Calculated results with some random noise added

Task: estimate the approximate HSE06 result for Al on Ga's site next to interstitial N in wurtzite GaN (P63mc).
Answer: transition level for 0/-1 relative to the VBM 2.3 eV

Q: What does approximate HSE06 give for C occupying one O site directly beside a single Al atom replacing Si in α-quartz SiO2 (remark: Al_Si–C_O(-1) is lower with its parts further apart; Al_Si–C_O(-3) has rearranged away from the named sites; Al_Si–C_O(-3) may not be converged)?
A: The -1/-3 ionization level above the VBM is 6.25 eV.